Machine-learning estimates, not calculations

- wurtzite ZnO, C_O–Ca_Zn center: surrogate hybrid DFT (HSE06) binding energy (positive if they attract) (C_O(+1) + Ca_Zn(0) → C_O–Ca_Zn(+1)) 0.37 eV
- monoclinic HfO₂, F_O–Liᵢ center: ML-estimated hybrid DFT (HSE06) binding energy (positive if they attract) (Fermi level at the host's own trapped hole's level) -0.19 eV
- hexagonal GaN, Na_Ga–Va_N center: ML-predicted hybrid DFT (HSE06) binding energy (positive if they attract) (Fermi level at the conduction band's bottom) 1.98 eV
- alpha-quartz SiO₂, Zn_Si–Zr_Si center: estimated hybrid DFT (HSE06) binding energy (positive if they attract) (Fermi level at the valence band's top) 0.58 eV